Estimates, from a fitted model

As a reference point, RbCeF5 has an ML-estimated rigidity of 9 GPa.